Estimates for ideal, clean interfaces

- TaN(101̄0) (P6̄m2)/NiSb(101̄0) (P6₃/mmc) interface: ML-estimated r²SCAN+rVV10 work of separation 0.71 J m-2
- W(111) (Im3̄m)/KrF₂(101) (I4/mmm) interface: ML-estimated r²SCAN+rVV10 (remark: this method failed a lab check: work of separation) work of separation 5.42 J m-2
- Pd₂₀Te₇(112̄0) (R3̄)/SrHg(100) (Pm3̄m) interface: ML-estimated r²SCAN+rVV10 work of separation 2.26 J m-2
- I4/m Zr5Te4(110) on R-3m KLaS2(10-14): ML-estimated r²SCAN+rVV10 (remark: this method failed a lab check: work of separation) work of separation 0.53 J m-2
- Hf₃Si₂(100) (P4/mbm)/LaVO₄(001) (P2₁/c) interface: ML-estimated r²SCAN+rVV10 (remark: this method failed a lab check: work of separation) work of separation 2.63 J m-2
- SrPd₅(112̄1) (P6/mmm)/Mo(110) (Im3̄m) interface: ML-estimated r²SCAN+rVV10 work of separation 3.91 J m-2
- CuAl(001) (C2/m)/SrHCl(001) (P4/nmm) interface: ML-estimated r²SCAN+rVV10 (remark: this method failed a lab check: work of separation) work of separation 0.45 J m-2
- KErS₂(101̄4) (R3̄m)/CsCl(110) (Pm3̄m) interface: ML-estimated r²SCAN+rVV10 work of separation 0.45 J m-2
- ZrH₂(112) (I4/mmm)/CaMg₂Bi₂(101̄1) (P3̄m1) interface: ML-estimated r²SCAN+rVV10 (remark: this method failed a lab check: work of separation) work of separation 1.25 J m-2
- SrSn(111) (Cmcm)/Hf₅Ge₃(101̄0) (P6₃/mcm) interface: ML-estimated r²SCAN+rVV10 work of separation 2.07 J m-2
- Co₂Si(101) (Pnma)/Th(100) (Fm3̄m) interface: ML-estimated r²SCAN+rVV10 work of separation 4 J m-2
- CaCd₂Sb₂(0001) (P3̄m1)/CuInS₂(110) (I4̄2d) interface: ML-estimated r²SCAN+rVV10 work of separation 0.69 J m-2
- MgAu(110) (Pm3̄m)/ZnCN₂(110) (I4̄2d) interface: ML-estimated r²SCAN+rVV10 (remark: this method failed a lab check: work of separation) work of separation 0.87 J m-2
- P213 CoSi(111) on Imm2 Cu2GeTe3(101): ML-estimated r²SCAN+rVV10 work of separation 2.18 J m-2
- Pm-3m LaB6(111) on Pnma SrCaSi(100): ML-estimated r²SCAN+rVV10 (remark: this method failed a lab check: work of separation) work of separation 1.03 J m-2
- Fddd TiSi2(111) on Fm-3m ErSb(100): ML-estimated r²SCAN+rVV10 work of separation 1.23 J m-2